Surrogate-model predictions (not calculations)

When GaAs0.9375Sb0.0625/In0.125Al0.8125Ga0.0625As0.375P0.625 on GaAs(001) is calculated with ML-HSE06 + spin-orbit coupling (remark: this method failed a lab check), the ΔEc (In₀.₁₂₅Al₀.₈₁₂₅Ga₀.₀₆₂₅As₀.₃₇₅P₀.₆₂₅ relative to GaAs₀.₉₃₇₅Sb₀.₀₆₂₅) is 0.01 eV.
We ran ML-PBEsol+U on Ac2MgCrO6 in P21/c (remark: without LO-TO splitting) and found that its highest Γ-point phonon frequency is 703 cm-1.
We ran ML-r²SCAN+rVV10 on a film of cubic SrCl₂(111) on face-centered cubic Pd(111) (remark: this method failed a lab check) and found that its ideal work of separation (W_sep) is 0.86 J m⁻².
We ran ML-r²SCAN+rVV10 on Cs₂CuICl₆ in No. 139 and found that its bulk elastic modulus is 20.2 GPa.